Machine-learning estimates, not calculations

sapphire (Al2O3), Hf on the Al sublattice adjacent to one Ta atom in place of a host Al atom by ML-HSE06 (remark: shallow levels aren't counted) → -2/-3 level relative to the VBM 7.82 eV